These calculated values have been blurred a little, so none is exact

Within approximate HSE06, aluminum substituting for hafnium paired with a titanium atom occupying a hafnium site in polar orthorhombic HfO2 (space group Pca21) (remark: Al_Hf–Ti_Hf(-8) may not be converged; some electrons of Al_Hf–Ti_Hf(-8) may be the host's own) is found to have a binding energy (Fermi level at the conduction band's bottom) of 0.22 eV.
Interstitial F [-1] in SiC (4H) was studied in approximate r2SCAN, where its migration barrier (within the (0 0 1) plane) equals 2.42 eV.
Within approximate HSE06, nitrogen replacing an oxygen atom next to a phosphorus atom occupying a germanium site in alpha-quartz GeO2 (space group P3121) is found to have a +1/0 level relative to the VBM of 2.04 eV.
Within approximate HSE06, Y on the Hf sublattice next to interstitial H in HfZrO4 (space group Pc) (an ordered alloy) is found to have a binding energy (positive if they attract) (Y_Hf(0) + H_i(+1) → Y_Hf–H_i(+1)) of 0.25 eV.
Within approximate HSE06, a nearest-neighbor pair of phosphorus replacing a tellurium atom and a chlorine atom occupying a tellurium site in sphalerite-type CdTe is found to have a binding energy (positive if they attract) (Cl_Te(+1) + P_Te(-1) → Cl_Te–P_Te(0)) of 0.22 eV.
Within approximate HSE06, Si in place of one B atom beside an As atom occupying a B site in zinc-blende BAs is found to have a ε(+1/0) referenced to the valence band edge of 1.21 eV.
The V_N defect directly beside Be on the B sublattice in bulk hexagonal BN was studied in approximate HSE06, where its pair binding energy (Be_B(-1) + v_N(-1) → Be_B–v_N(-2)) equals 0.61 eV.
Within approximate HSE06, N on the O site beside a F_O substitution in quartz (SiO2) (space group P3221) (remark: F_O–N_O(0) has rearranged away from the named sites; the host may rearrange around F_O(0)) is found to have a charge-neutral pair binding energy of 4.96 eV.
Within approximate HSE06, the -4 state of Be_Y–V_Y pair in rhombohedral YOF (remark: The guest and the vacancy have formal charges of one sign, so they may repel, and be kept together only by the definition; The lowest form's or the saddle's largest moves, in the smaller cell and then in HSE06, add up to over 0.8 Å, so HSE06's value is less sure) is found to have an activation energy for migration (within the (0 0 1) plane) of 2.36 eV.
Within approximate HSE06, a complex of S occupying one Si site and Pt on the Si sublattice at nearest-neighbour separation in Si-I is found to have a ε(+2/+1) above the valence band maximum of 0.04 eV.
Within approximate HSE06, N on the O site next to a H atom at an interstitial site in bixbyite In2O3 (space group Ia-3) is found to have a binding energy (positive if they attract) (between neutral defects) of 2.09 eV.
The nearest-neighbour pair of the O_i defect and Al occupying one Ga site in InGaZnO4 (space group P2/m) (an ordered alloy) was studied in approximate HSE06, where its binding energy associated with Al_Ga(0) + O_i(0) → Al_Ga–O_i(0) equals 0.14 eV.